Surrogate-model predictions for real and hypothetical materials

1. Sn3Sc on amorphous SiO2: ML-r²SCAN (remark: a learned potential made the glass; this method failed a lab check) gate electrode EWF 3.99 eV
2. largely disordered Tc3Zr gate electrode on amorphous HfO2, interfacial oxygen 7 nm⁻²: ML-r²SCAN (remark: a learned potential made the glass; this method failed a lab check) gate electrode EWF 4.38 eV
3. largely disordered MgRu gate electrode on amorphous ZrO2: ML-r²SCAN (remark: a learned potential made the glass; this method failed a lab check) gate electrode EWF 3.69 eV
4. crystalline Ti3YC4 on amorphous Al2O3: ML-r²SCAN (remark: a learned potential made the glass; this method failed a lab check) gate electrode EWF 3.55 eV
5. InPt on amorphous ZrO2: ML-r²SCAN (remark: a learned potential made the glass; this method failed a lab check) gate electrode EWF 4.19 eV
6. LaSb on amorphous ZrO2 with 7 O/nm² between them: ML-r²SCAN (remark: a learned potential made the glass; this method failed a lab check) gate electrode EWF 3.83 eV
7. Ni3Ir gate electrode on amorphous SiO2: ML-r²SCAN (remark: a learned potential made the glass; this method failed a lab check) gate electrode EWF 4.35 eV
8. MoHf gate electrode on amorphous HfO2: ML-r²SCAN (remark: a learned potential made the glass; this method failed a lab check) gate electrode EWF 3.59 eV
9. crystalline Ti3AlN4 on amorphous HfSiO4 with 4.5 O/nm² between them: ML-r²SCAN (remark: a learned potential made the glass; this method failed a lab check) gate electrode EWF 5.25 eV
10. crystalline V3MoN4 on amorphous Al2O3 with 4.5 O/nm² between them: ML-r²SCAN (remark: a learned potential made the glass; this method failed a lab check) gate electrode EWF 5.59 eV
11. Cr3Zr on amorphous ZrO2: ML-r²SCAN (remark: a learned potential made the glass; this method failed a lab check) gate electrode EWF 3.82 eV
12. IrAl gate electrode on amorphous ZrO2: ML-r²SCAN (remark: a learned potential made the glass; this method failed a lab check) gate electrode EWF 4.09 eV
13. La3Au gate electrode on amorphous ZrO2: ML-r²SCAN (remark: a learned potential made the glass; this method failed a lab check) gate electrode EWF 3.57 eV
14. crystalline TiZn gate electrode on amorphous ZrO2, interfacial oxygen 4.5 nm⁻²: ML-r²SCAN (remark: a learned potential made the glass; this method failed a lab check) gate electrode EWF 3.74 eV
15. crystalline WZrC2 on amorphous HfO2: ML-r²SCAN (remark: a learned potential made the glass; this method failed a lab check) gate electrode EWF 4.00 eV
16. largely disordered Ag3Ru on amorphous Al2O3: ML-r²SCAN (remark: a learned potential made the glass; this method failed a lab check) gate electrode EWF 4.45 eV